Q: What does ML-r²SCAN give for the (0 0 1) surface of LiZnNbO4 (lithium zinc niobium oxide) (P4322, tetragonal)?
A: The ionisation energy is 6.7 eV.